Properties predicted by machine learning for possibly hypothetical materials (not first-principles results):

With ML-DFT-r2SCAN, we obtain for Hf₄SiAs₃ (space group P2/c) an electron-phonon resistivity at 300 K of 24.3 uOhm cm.
Calculations on the (001) surface of LaLuS3 (space group Pnma) (from the bulk band edges) with ML-DFT-HSE06 yield an E_vac − E_VBM of 5.89 eV.
With ML-DFT-r2SCAN, we obtain for Ge in dilute solid solution in face-centered cubic Zn a solution energy relative to the elemental solute of 0.67 eV.
With ML-DFT-r2SCAN, we obtain for Fe₃Ga₂ (space group I4/mmm) an unscreened plasma frequency of 5.75 eV.